Surrogate-model predictions

compound; method; work of separation [J/m²]
Li₂Te(111) deposited on CaIn₂P₂(101̄2); surrogate r2SCAN+rVV10; 0.56
Na₂O(111) deposited on Ga₂Te₅(100); surrogate r2SCAN+rVV10; 0.29